Wherever a method is named below, the value is a machine-learned estimate of what it would give, not a calculation or measurement. Some random noise has been added.

For Li on Si's site next to Ta on Ge's site in zinc-blende SiGe (F-43m, an ordered alloy), the binding energy (positive if they attract) (between neutral defects) expected from ML-estimated HSE06 is 2.8 eV.
If ML-estimated HSE06 is used for In(Ge)-O(Si) in zinc-blende Si₀.₅Ge₀.₅ (long-range-ordered alloy), the resulting binding energy (positive if they attract) (between neutral defects) is about 1.9 eV.
As for Au on Si's site next to interstitial Ag in zinc-blende SiGe (F-43m, an ordered alloy), the association energy (neutral pair from neutral constituents, energy cost of separating the pair) with ML-estimated HSE06 comes out at 1.2 eV.
Estimated Eb (positive if bound) for neutral defects for a nearest-neighbor W_{Si}–Li_{i} pair in diamond cubic Si (#227) (ML-estimated HSE06): 1.6 eV.
Modelling Co on Si's site next to vanadium on Si's site in diamond cubic Si (Fd-3m) with ML-estimated HSE06, one finds that the binding energy (positive if they attract) (between neutral defects) is 2.75 eV.
In ML-estimated HSE06, the stepwise interstitial binding energy associated with the defect in Si made by adding interstitial Cu to a dopant-vacancy complex of composition Sb3V (remark: all defects neutral) is about 2.7 eV.
The binding energy of the complex (neutral defects, positive if bound) for Ag on Si's site next to Ca on Si's site in zinc-blende SiGe (F-43m, an ordered alloy), according to ML-estimated HSE06, is 1.06 eV.
In the ML-estimated HSE06 description of the (Coᵢ + Clᵢ) complex in diamond cubic Si (Fd-3m), the binding energy Eb (neutral pair from neutral constituents, positive = bound) is about 0.8 eV.
Here the binding energy (positive if they attract) (between neutral defects) for a nearest-neighbor Bi(Si)–Na(Si) pair in silicon-I is given by ML-estimated HSE06 as 2.26 eV.
Our ML-estimated HSE06 estimate of the Eb (positive = bound) for neutral pair from neutral constituents for a defect pair of a substitutional indium impurity and manganese in an interstitial position (In_Si–Mn_i) in silicon is 1.4 eV.
Here the binding energy (positive if they attract) (between neutral defects) for the chlorine–platinum complex (Cl_Si–Pt_Si) in Si is given by ML-estimated HSE06 as 2.36 eV.
For Ni on Ge's site next to interstitial vanadium in zinc-blende SiGe (F-43m, an ordered alloy), the ML-estimated HSE06 E<sub>b</sub> (positive if bound) for neutral pair from neutral constituents is 2.0 eV.
The overall cluster binding energy (all species neutral, positive when more stable than the fully separated parts) for a dopant-vacancy complex of composition In2TeV in Ge, according to ML-estimated HSE06, is about 3.82 eV.
Applied to a complex of a substitutional In dopant and a substitutional Ti dopant in Ge, ML-estimated HSE06 gives the pairing energy for neutral defects (positive if bound) as 0.0 eV.
